Approximate values: calculated results with some random noise added.

Approximate r2SCAN | vacancy-mediated Re diffusion on the Ir sublattice in fcc iridium | migration barrier (in all three dimensions) | 3.43 eV
The approximate HSE06 result for the migration barrier (along [0 0 1]) of vanadium diffusing interstitially in zircon-type ZrSiO4 (charge state +2, unpaired electrons: 3) is 1.5 eV.
If approximate HSE06 is used for Cl migration by the interstitial mechanism in ZnTe (F-43m, zinc-blende, charge +1) (remark: The final single points moved r2SCAN's barrier by -0.15 eV, so it depends on the k-points, or on which electronic state a run finds), the resulting migration barrier (in all three dimensions) is 0.51 eV.
As for F diffusing interstitially in fcc iridium, the migration barrier (in all three dimensions) with approximate r2SCAN comes out at about 2.09 eV.
As for Ga diffusing interstitially in bixbyite scandia (charge state +3), the migration barrier (in all three dimensions) with approximate r2SCAN comes out at about 1.81 eV.
For a system consisting of Ni diffusing interstitially in bulk 2H-tungsten diselenide (charge state 0), the approximate HSE06 migration barrier (within the (0 0 1) plane) is 0.83 eV.
Going by approximate r2SCAN, the migration barrier (in all three dimensions) for Ru diffusing interstitially in zinc blende aluminum arsenide (charge state +2) (remark: At the highest saddle the closed shell isn't the lowest electronic state; If the spin changes on the way, to 2 unpaired electrons, the barrier in r2SCAN in the smaller cell could be as low as 2.23 eV; If the spin changes on the way, to 4 unpaired electrons, the barrier in r2SCAN could be as low as 2.14 eV; If the spin changes on the way, to 4 unpaired electrons, the barrier in HSE06 could be as low as 2.14 eV) should be 2.4 eV.
What does approximate r2SCAN give for the migration barrier (within the (0 0 1) plane) of Mo diffusing interstitially in ordered zinc blende As2GaIn (charge state +2, unpaired electrons: 2) (remark: The search reached its limit of time before it had tried every likely hop, so a lower path is likelier than usual; If the spin changes on the way, to 4 unpaired electrons, the barrier in r2SCAN could be as low as 0.62 eV; If the spin changes on the way, to 4 unpaired electrons, the barrier in HSE06 could be as low as 0.62 eV)? 0.71 eV.
In this work, the migration barrier (within the (0 0 1) plane) for O diffusing interstitially in bulk 2H-molybdenum disulphide (charge state 0) at the approximate HSE06 level is 1.9 eV.
Property: migration barrier (within the (0 0 1) plane); system: Mg diffusing interstitially in wurtzite zinc oxide (charge state +2); approximate HSE06 value: about 0.92 eV.
Question: For N migration by the vacancy mechanism in SiC (F-43m, 3C, on C's site, paired with a vacancy of C, charge +1), what is the migration barrier (in all three dimensions) in approximate r2SCAN? Answer: about 4.27 eV.
With exchange and correlation described by approximate r2SCAN, the migration barrier (in all three dimensions) for Mg migration by the vacancy mechanism in NiSi2 (Fm-3m, fluorite-type, on Ni's site, paired with a vacancy of Ni) (remark: In r2SCAN the search met a form with two or more host atoms on other elements' sites, 2.6 eV under the path's top; The r2SCAN search in 96 sites also met a path whose top is at only about 3.5 eV) is about 3.03 eV.
The migration barrier (in all three dimensions) that approximate r2SCAN assigns to vacancy-mediated Ca diffusion on the Ga sublattice in zinc blende gallium phosphide (charge state -4) (remark: The guest and the vacancy have formal charges of one sign, so they may repel, and be kept together only by the definition; The r2SCAN search in 216 sites also met a path whose top is at only about 1.9 eV) is 2.0 eV.
The approximate r2SCAN value of the migration barrier (in all three dimensions) for vacancy-mediated Au diffusion on the Ir sublattice in fcc iridium is about 3.07 eV.
